Surrogate-model predictions

ML-r2SCAN+rVV10 run on P63/mmc Co(10-10) on I4/m Nb4N5(100) finished: work of separation W_sep = 2.55 J m⁻²
ML-r2SCAN+rVV10 run on P6_3/mmc Cr2AlC (0001)/I-42d AgGaTe2 (101) (remark: this method failed a lab check: work of separation) finished: work of separation W_sep = 2.59 J m⁻²